Estimated by a model fitted to DFT

Formula  Theory  Work of separation [J/m²]
cubic V3Si(111) deposited on trigonal Sb2Te(0001)  estimated r2SCAN+rVV10  2.71